Machine-learned estimates follow: all values approximate what the named method would give, and none is a calculation or measurement. Some random noise has been added.

The ML-r2SCAN data give the relaxed work of separation for NiAl (110) deposited over an amount of C equivalent to 3/4 ML on baddeleyite-type HfO$_2$ (111) (remark: not checked against measurements) as 0.1 J m⁻².
Q: What is the ML-HSE06 association energy for neutral pair from neutral constituents (positive = bound) for a Br–Hf defect pair (Br_O–Hf_In) in bixbyite In2O3? A: -0.3 eV.
What does ML-HSE06 give for the defect-defect binding energy of 1L MoS$_2$ containing a single Ba atom replacing Mo and the Pt-on-Mo substitution as nearest neighbours (remark: all defects neutral)? about 1.8 eV.
This section concerns the In_Si substitutional defect at the plane of contact between LaRh$_3$ and Si (111) (remark: an idealized interface), whose energy of segregation (dopant at the optimal interface site minus dopant in the semiconductor) in ML-r2SCAN is -1.7 eV.
For a system consisting of the ZrSi$_2$ (C49)/Si (110) interface with one B atom in an interstitial position (remark: an idealized interface), the ML-r2SCAN segregation energy (energy change on moving the dopant from inside the semiconductor to its most stable interface site) is -3.3 eV.
With exchange and correlation described by ML-HSE06, the pairing energy (> 0 is attractive) for neutral pair from neutral constituents for the oxygen-fluorine pair (O<sub>i</sub>–F<sub>Ge</sub>) in zinc-blende SiGe (F-43m, an ordered alloy) is about 3.2 eV.
Within ML-HSE06, the binding energy (positive if they attract) (between neutral defects) for the titanium-gold pair (Ti_Sc–Au_i) in C-type O3Sc2 comes to about 2.9 eV.
This section concerns a complex of C in an interstitial position and Nb in an interstitial position in cubic ZnSe, whose complex binding energy for neutral pair from neutral constituents (energy released on pairing) in ML-HSE06 is 4.3 eV.
[ML-r2SCAN] The segregation energy (final minus initial energy as the dopant leaves the semiconductor interior for the best interface site) for one Hf atom in an interstitial position at the YPd$_3$ (relaxed from COD 1522384)/Si (100) interface (remark: an idealized interface) is -2.3 eV.
Property: film-substrate work of separation (including relaxation, with the impurity remaining on the surface where it is more stable); system: the W (110)-on-MoN (10$\bar{1}$1) interface carrying 3.5 N atoms per square nanometre (remark: this method has passed no lab check, and failed one on pairs that react); ML-r2SCAN+rVV10 value: about 4.0 J m⁻².
The ML-HSE06 number for the binding energy (positive if they attract) (between neutral defects) of a nearest-neighbor Se$_{\mathrm{Ge}}$–Al$_{\mathrm{Si}}$ pair in zinc-blende SiGe (alloy in an ordered configuration) is about 2.1 eV.
